Estimated by a model fitted to DFT

With ML-estimated r2SCAN+rVV10, we obtain for the NiAl(110) [Pm-3m]/Co2B(211) [I4/mcm] interface an interface separation energy of 4.08 J/m².

Calculations on the Ni3Sn4(001) [C2/m]/HfIr3(100) [Pm-3m] interface with ML-estimated r2SCAN+rVV10 yield an interface separation energy of 4.55 J/m².